{"compound": "CuRh2Ca2Si3", "space_group": "Amm2, #38", "method": "ML-r2SCAN", "R(450 nm) [%]": 43.9}